{"compound": "RuC₄O₄", "space_group": "Ibam", "system": "V_C", "method": "ML-r2SCAN+rVV10 with HSE06 band edges", "remark": "further charges may be stable", "transition level above valence band (0/-1) [eV]": 1.1}
{"compound": "Zn3Se2S", "space_group": "Cc", "system": "N on S's site", "method": "ML-hybrid DFT (HSE06)", "remark": "further charges may be stable", "transition level above valence band (0/-1) [eV]": 0.1}
{"compound": "CdInPS", "space_group": "R3m", "system": "N on S's site", "method": "ML-hybrid DFT (HSE06)", "remark": "further charges may be stable", "transition level above valence band (0/-1) [eV]": 0.1}
{"compound": "Lu₂ZrO₅", "space_group": "P3", "system": "V_O", "method": "ML-hybrid DFT (HSE06)", "remark": "further charges may be stable", "transition level above valence band (0/-1) [eV]": 5.2}
{"compound": "BaMg(CO₃)₂", "space_group": "R3̄c", "system": "Tb_Ba", "method": "ML-r2SCAN with HSE06 band edges", "remark": "further charges may be stable; 4f levels left out", "transition level above valence band (0/-1) [eV]": 4.8}
{"compound": "CdGa4As4Se", "space_group": "R3m", "system": "Mg on Ga's site", "method": "ML-hybrid DFT (HSE06)", "remark": "further charges may be stable", "transition level above valence band (0/-1) [eV]": 0.0}
{"compound": "TbErLi₂Se₄", "space_group": "Cmm2", "system": "Li_Tb", "method": "ML-r2SCAN with HSE06 band edges", "remark": "further charges may be stable; 4f levels left out", "transition level above valence band (0/-1) [eV]": 0.2}
{"compound": "Cd₃P₁₀S₃N₃Cl₁₂", "space_group": "Pnma", "system": "V_P", "method": "ML-hybrid DFT (HSE06)", "remark": "further charges may be stable", "transition level above valence band (0/-1) [eV]": 1.4}
{"compound": "Cd₂ZnTe₂Se", "space_group": "Cmc2₁", "system": "Li_Zn", "method": "ML-r2SCAN with HSE06 band edges", "remark": "further charges may be stable", "transition level above valence band (0/-1) [eV]": 0.1}
{"compound": "ordered In₀.₂₅Ga₀.₇₅N", "space_group": "P3m1", "system": "Zn_In", "method": "ML-DD-RSH-CAM", "remark": "further charges may be stable", "transition level above valence band (0/-1) [eV]": 0.5}
{"compound": "ScOCl", "space_group": "Pmmn", "system": "Se_Cl", "method": "ML-r2SCAN+rVV10 with HSE06 band edges", "remark": "further charges may be stable", "transition level above valence band (0/-1) [eV]": 3.0}
{"compound": "ordered K₁.₅Na₁.₅Bi", "space_group": "P3̄m1", "system": "Gd_Na", "method": "ML-r2SCAN with HSE06 band edges", "remark": "further charges may be stable; 4f levels left out", "transition level above valence band (0/-1) [eV]": 1.0}
{"compound": "CdIn₂SiAs₄", "space_group": "I4̄2m", "system": "In_As", "method": "ML-r2SCAN with HSE06 band edges", "remark": "further charges may be stable", "transition level above valence band (0/-1) [eV]": 0.8}
{"compound": "BeZn₃AgIrS₆", "space_group": "I4̄2m", "system": "Co_Zn", "method": "ML-r2SCAN with HSE06 band edges", "remark": "further charges may be stable", "transition level above valence band (0/-1) [eV]": 1.6}
{"compound": "ordered MoSe₀.₅S₁.₅", "space_group": "P3m1", "system": "Se_Mo", "method": "ML-hybrid DFT (HSE06)", "remark": "further charges may be stable", "transition level above valence band (0/-1) [eV]": 0.8}
{"compound": "Mg4CdS5", "space_group": "I-4m2", "system": "N on S's site", "method": "ML-r2SCAN with HSE06 band edges", "remark": "further charges may be stable", "transition level above valence band (0/-1) [eV]": 1.1}
{"compound": "LiPr(CrO₄)₂", "space_group": "P1̄", "system": "N_O", "method": "ML-r2SCAN with HSE06 band edges", "remark": "further charges may be stable; 4f levels left out", "transition level above valence band (0/-1) [eV]": 2.5}
{"compound": "ordered ZnTe₀.₁₂₅Se₀.₈₇₅", "space_group": "F4̄3m", "system": "C_Se", "method": "ML-hybrid DFT (HSE06)", "remark": "further charges may be stable", "transition level above valence band (0/-1) [eV]": 0.4}
{"compound": "InVO4", "space_group": "Cmcm", "system": "Si on V's site", "method": "ML-hybrid DFT (HSE06)", "remark": "further charges may be stable", "transition level above valence band (0/-1) [eV]": 1.3}
{"compound": "HoAgSe₂", "space_group": "I4₁md", "system": "V_Ho", "method": "ML-hybrid DFT (HSE06)", "remark": "further charges may be stable; 4f levels left out", "transition level above valence band (0/-1) [eV]": 0.0}
{"compound": "CaMg(GeO₃)₂", "space_group": "R3̄", "system": "Li_Mg", "method": "ML-DD-RSH-CAM", "remark": "further charges may be stable", "transition level above valence band (0/-1) [eV]": 2.6}
{"compound": "Zn₃TeSe₂", "space_group": "Cc", "system": "N_Se", "method": "ML-hybrid DFT (HSE06)", "remark": "further charges may be stable", "transition level above valence band (0/-1) [eV]": 0.0}
{"compound": "KMg₃GeAs", "space_group": "P4/n", "system": "Al_Mg", "method": "ML-r2SCAN with HSE06 band edges", "remark": "further charges may be stable", "transition level above valence band (0/-1) [eV]": 1.2}
{"compound": "CuAlSeS", "space_group": "I2₁2₁2₁", "system": "Hᵢ", "method": "ML-r2SCAN with HSE06 band edges", "remark": "further charges may be stable", "transition level above valence band (0/-1) [eV]": 1.3}